Surrogate-model predictions

Sc₃InN(110) [Pm3̄m]/RbHoSe₂(101̄4) [R3̄m] stack by ML-predicted r2SCAN+rVV10 (remark: this method failed a lab check: work of separation) => separation work 1.09 J m-2
Lu₂WO₆(101) [P2/c]/yttrium orthoaluminate (001) [Pnma] stack by ML-predicted r2SCAN+rVV10 => separation work 2.36 J m-2
Fm-3m NiO(100) on P4/nmm ThOS(001) by ML-predicted r2SCAN+rVV10 => separation work 0.74 J m-2
TiAlN₂(001) [P4/mmm] [rock salt (100)]/Sc₃InN(100) [Pm3̄m] stack by ML-predicted r2SCAN+rVV10 => separation work 2.27 J m-2
niobium ditelluride (201̄) [C2/m]/YNiBi(110) [F4̄3m] stack by ML-predicted r2SCAN+rVV10 (remark: this method failed a lab check: work of separation) => separation work 0.95 J m-2
PtSb(101̄0) [P6₃/mmc]/bismuth oxyiodide (001) [P4/nmm] stack by ML-predicted r2SCAN+rVV10 (remark: this method failed a lab check: work of separation) => separation work 0.26 J m-2
Cr₃C(001) [Pnma]/bismuth vanadate (111̄) [C2/c] stack by ML-predicted r2SCAN+rVV10 (remark: this method failed a lab check: work of separation) => separation work 2.54 J m-2
niobium monoboride (111) [Cmcm]/RbAgO(110) [I4/mmm] stack by ML-predicted r2SCAN+rVV10 (remark: this method failed a lab check: work of separation) => separation work 2.01 J m-2
indium(101) coating on osmium dioxide (101) (rutile structure) by ML-predicted r2SCAN+rVV10 (remark: this method has passed no lab check, and failed one on pairs that react) => ideal work of separation (W_sep) 1.44 J m-2
Hf₃AlN(001) [Cmcm]/tetrapalladium sulfide (100) [P4̄2₁c] stack by ML-predicted r2SCAN+rVV10 => separation work 4.69 J m-2
yttrium pyrogermanate (001) [P4₃2₁2]/thulium nitride (100) [Fm3̄m] stack by ML-predicted r2SCAN+rVV10 => separation work 1.23 J m-2
P63/mmc VP(10-10) on Pm-3m BaZrO3(110) by ML-predicted r2SCAN+rVV10 (remark: this method failed a lab check: work of separation) => separation work 1.55 J m-2